| Formula | Symmetry | Case | Theory | Remark | Result |
|---|---|---|---|---|---|
| V (110)/BeAl₂O₄ (101) | - | - | ML-r²SCAN+rVV10 with HSE06 band edges | - | n-type Schottky barrier 3.84 eV |
| Ag2ZrTe3 | Fm-3m | Cs on Te's site | ML-DFT-HSE06 | further charges may be stable | charge-state transition level (0/+1) referenced to the VBM 0.38 eV |
| Sr2YNbO6 | P21/c | W on Nb's site | ML-r²SCAN with HSE06 band edges | further charges may be stable | charge-state transition level (0/+1) referenced to the VBM 4.01 eV |
| calcium tellurate (CaTeO₄) | No. 125 | vacancy on the O sublattice (VO) | ML-r²SCAN with HSE06 band edges | further charges may be stable | charge-state transition level (-1/0) referenced to the VBM 3.36 eV |
| Ti4Mn4Si7 | I4/mmm | (110) surface | ML-DFT-r2SCAN | - | specific surface energy 2.01 J/m² |
| Rb₂LiLuBr₆ | No. 225 | - | ML-r²SCAN+rVV10 | - | CBM effective mass 1.07 m0 |
| Au (111)/CaCO₃ (101̄4) | - | - | ML-r²SCAN+rVV10 with HSE06 band edges | - | n-type Schottky barrier 4.48 eV |
| amorphous Nb₂O₅–Al₂O₃ (55 mol% Nb₂O₅, 45 mol% Al₂O₃) | - | - | ML-r²SCAN+rVV10 | a learned potential made the glass | formation energy relative to the pure elements -2.98 eV per atom |
| BaThAl(112̄3) slab | No. 166 | - | ML-r²SCAN+rVV10 | - | work function φ 2.82 eV |
| CaZrO₃ (010) [Pnma] grown on BaS (100) [Fm3̄m] | - | - | ML-r²SCAN+rVV10 with HSE06 band edges | - | valence band discontinuity ΔEv (positive if higher in CaZrO₃) -1.67 eV |
| SmErS₂O(103) slab | No. 29 | from the bulk band edges | ML-DFT-HSE06 | 4f levels left out | ionization energy 6.03 eV |
| 1L α-In₂Se₃ (octahedral In down) in contact with Au (100) | - | - | ML-r²SCAN+rVV10 | - | work per unit area to rigidly separate the interface 0.85 J/m² |